Estimated by a model fitted to DFT

With surrogate r²SCAN+rVV10, we obtain for Ta(110) on VC(110) (rock salt structure) (remark: this method has passed no lab check, and failed one on pairs that react) a work of separation of 5.71 J/m².
With surrogate r²SCAN+rVV10, we obtain for Mn2Au(001) (I4/mmm) deposited on PrOI(001) (P4/nmm) (remark: this method failed a lab check: work of separation) a work of separation of 0.35 J/m².
Calculations on YGe3(010) (Cmcm) deposited on InSe(0001) (P6_3/mmc) with surrogate r²SCAN+rVV10 (remark: this method failed a lab check: work of separation) yield a work of separation of 1 J/m².
With surrogate r²SCAN+rVV10, we obtain for MoSi2(001) (I4/mmm) deposited on CrO2(110) (P4_2/mnm) a work of separation of 2.14 J/m².
With surrogate r²SCAN+rVV10, we obtain for TaB2(10-12) (P6/mmm) deposited on CuRhO2(01-12) (R-3m) (remark: this method failed a lab check: work of separation) a work of separation of 3.33 J/m².
With surrogate r²SCAN+rVV10, we obtain for IrO2(100) (P4_2/mnm) deposited on SnTe(100) (Fm-3m) (remark: this method failed a lab check: work of separation) a work of separation of 1.75 J/m².
Calculations on LaCuO2(01-12) (R-3m) deposited on TiPtGe(110) (F-43m) with surrogate r²SCAN+rVV10 yield a work of separation of 1.67 J/m².
With surrogate r²SCAN+rVV10, we obtain for TiAl(101) on TiSi2(111) (C49 structure) (remark: this method has passed no lab check, and failed one on pairs that react) a work of separation of 3.19 J/m².
With surrogate r²SCAN+rVV10, we obtain for TaNi2(110) (I4/mmm) deposited on Pr2O2S(0001) (P-3m1) (remark: this method failed a lab check: work of separation) a work of separation of 1.76 J/m².
Calculations on ErMg(100) (Pm-3m) deposited on MgO(100) (Fm-3m) with surrogate r²SCAN+rVV10 (remark: this method failed a lab check: work of separation) yield a work of separation of 0.94 J/m².
With surrogate r²SCAN+rVV10, we obtain for W2C(111) (Pbcn) deposited on PtIn2(110) (Fm-3m) a work of separation of 2.89 J/m².
Calculations on CrB(010) (Cmcm) deposited on CaZn2P2(0001) (P-3m1) with surrogate r²SCAN+rVV10 (remark: this method failed a lab check: work of separation) yield a work of separation of 2.44 J/m².